compound & space group & system & theory & result \\
\hline
RbHf$_{3}$ScNb$_{3}$N$_{7}$ & I4/mmm, No. 139 & - & ML-r²SCAN+rVV10 & Young's modulus 255 GPa \\
Si$_{2}$Ni$_{3}$As$_{2}$S$_{3}$O$_{19}$ & C2/c, No. 15 & - & ML-r²SCAN+rVV10 & mean phonon frequency 493 cm-1 \\
Sn(SO$_{4}$)$_{2}$ & R3, No. 146 & - & ML-r²SCAN & electron mass (in the ab plane) 0.65 m_e \\
HfTi3Fe8 & R3m & - & ML-r²SCAN & spin polarisation at Fermi level -1 % \\
PrP & Fm-3m & - & ML-r²SCAN & transverse sound speed 3.18 km/s \\
NaYMgF$_{6}$ & P3, No. 143 & for T = 300 K & ML-r²SCAN & lattice thermal conductivity in 100 nm grains 2.32 W/(m K) \\
Ca$_{2}$NiH$_{4}$ & C2/c, No. 15 & - & ML-r²SCAN with spin–orbit coupling & conduction spin splitting coefficient α 0.0000 eV Å \\
Nd3Si2O8Cl & Pnma & at 300 K & ML-r²SCAN & lattice thermal conductivity 3.21 W/(m K) \\
Fe$_{5}$Ge$_{7}$Pd$_{2}$Pt$_{8}$ & P$\bar{4}$3n, No. 218 & - & ML-r²SCAN & reflectance (450 nm) 49.7 % \\
Y$_{2}$Sc$_{6}$In$_{2}$Pt & R$\bar{3}$m, No. 166 & - & ML-r²SCAN & states at the Fermi level 0.78 per eV per atom \\
La2AgAu4Ge3 & P-4m2 & - & ML-r²SCAN & lowest plasmon 12.4 eV \\
AuV$_{2}$Se$_{4}$ & Fd$\bar{3}$m, No. 227 & - & ML-r²SCAN & spin polarisation at Fermi level 72 % \\